Values estimated by a neural network for materials that may not exist (not calculations)

Formula & Space group & Method & Estimated band gap [eV] \\
\hline
orthorhombic Pd$_{2}$HfP & Cmcm & ML-r²SCAN & 0.00 \\
PaTi7Fe7Sn8IrPd7 & P21 & ML-r²SCAN & 0.00 \\
In2NbO5 & Pc & ML-r²SCAN & 1.53 \\
SrCu2N2 & I4/mmm & ML-r²SCAN & 0.00 \\
monoclinic NaGaH$_{3}$RhP$_{2}$O$_{10}$ & C2/c & ML-r2SCAN+U & 2.70 \\
orthorhombic AlSc$_{3}$ & Pnma & ML-r²SCAN & 0.00 \\
orthorhombic perovskite gadolinium orthogallate & - & ML-r2SCAN+U & 4.71 \\
CsGaGe₄Se₁₀ & #82 & ML-r2SCAN+rVV10 & 2.21 \\